All values below are estimates from a machine-learned model of what the named method would give, not calculations or measurements. Some random noise has been added.

Result for a vacancy of N next to Cu on B's site in h-BN (P63/mmc), estimated DFT-HSE06 level, E_bind (energy released on pairing) for neutral pair from neutral constituents: 7.1 eV.
As for monazite-structured lanthanum phosphate (010) coated with antimony(0001), with 7.0 atoms/nm² of S at the boundary (remark: this method failed a lab check: a work of adhesion's change between two substrates), the relaxed work of separation (impurity left on the energetically preferred surface) with estimated r2SCAN+rVV10 comes out at 0.13 J m⁻².
The estimated DFT-HSE06 result for the binding energy of the complex for neutral pair from neutral constituents (energy released on pairing) of Cd on Si's site next to vanadium on Si's site in zinc-blende SiGe (F-43m, an ordered alloy) is 1.1 eV.
Estimated r2SCAN+rVV10 | osmium(0001) on Fe2P-structured palladium silicide (11-21) with Cl at 1/2 monolayer coverage trapped beneath the film (remark: this method has passed no lab check, and failed one on pairs that react) | relaxed work of separation (impurity left on the energetically preferred surface) | about 0.62 J m⁻²
The estimated DFT-r2SCAN data give the segregation energy (minimum dopant energy over interface sites minus its energy within the semiconductor) for an interstitial S atom at the boundary between silicon(110) and a film of Sc3In (remark: an idealized interface) as -4.79 eV.
Estimated DFT-HSE06 | the (S_C–Ru_i) defect complex in zincblende SiC | E_b for neutral pair from neutral constituents (> 0 is attractive) | 0.8 eV
System: the Zn$_{\mathrm{Ge}}$–Pd$_{\mathrm{i}}$ complex in α-Ge; functional: estimated DFT-HSE06; association energy for neutral defects (isolated defects minus complex): 1.3 eV.
Based on estimated r2SCAN+rVV10, the relaxed separation work for fluorite-structured calcium fluoride (111) covered first with 6.7 Cl atoms per square nanometre and then with Cu3Au(111) (remark: this method failed a lab check: a work of adhesion's change between two substrates) is estimated at 0.4 J m⁻².
Estimated DFT-HSE06 capture energy (drop in energy on adding one neutral interstitial to the neutral cluster) for a complex of one vacancy and one S on adjoining lattice sites in silicon-I with an extra Cr atom between lattice sites attached: about 3.0 eV.
